{"formula": "Pd₅Ir₅CuMg₈Sr", "sg": "#123", "xc": "ML-DFT-r2SCAN", "Debye temperature [K]": 303}
{"formula": "Al₃CoNd₂", "sg": "#194", "xc": "ML-DFT-r2SCAN", "Debye temperature [K]": 356}
{"formula": "Mg4Ga4Fe3Se2S5O6", "sg": "C2/c", "xc": "ML-DFT-r2SCAN", "Debye temperature [K]": 402}
{"formula": "SnBi6Sb2Se", "sg": "C2", "xc": "ML-r2SCAN+rVV10", "Debye temperature [K]": 146}
{"formula": "Sc2HfZr3N6", "sg": "C2/m", "xc": "ML-DFT-r2SCAN", "Debye temperature [K]": 705}
{"formula": "AuTi₂Sb", "sg": "#123", "xc": "ML-DFT-r2SCAN", "Debye temperature [K]": 317}
{"formula": "PbPd₂CdNbCa", "sg": "#5", "xc": "ML-DFT-r2SCAN", "Debye temperature [K]": 217}
{"formula": "Sc₃FeMg₂S₈", "sg": "#66", "xc": "ML-DFT-r2SCAN", "Debye temperature [K]": 400}
{"formula": "MgSi₂Ga₂", "sg": "#139", "xc": "ML-DFT-r2SCAN", "Debye temperature [K]": 252}
{"formula": "AlNi₁₂Si₃", "sg": "#123", "xc": "ML-DFT-r2SCAN", "Debye temperature [K]": 578}
{"formula": "Pt₄PdTa", "sg": "#12", "xc": "ML-DFT-r2SCAN", "Debye temperature [K]": 296}
{"formula": "PdNi₂Cs₂S₄", "sg": "#115", "xc": "ML-DFT-r2SCAN", "Debye temperature [K]": 203}
{"formula": "SrCa2Zn2", "sg": "P21/m", "xc": "ML-DFT-r2SCAN", "Debye temperature [K]": 191}
{"formula": "Ti3Nb3Ni2", "sg": "R32", "xc": "ML-DFT-r2SCAN", "Debye temperature [K]": 415}
{"formula": "Ti₃ZrGe₃C₄", "sg": "#146", "xc": "ML-DFT-r2SCAN", "Debye temperature [K]": 570}
{"formula": "Sr6ZnPd3Ru14", "sg": "R-3m", "xc": "ML-DFT-r2SCAN", "Debye temperature [K]": 255}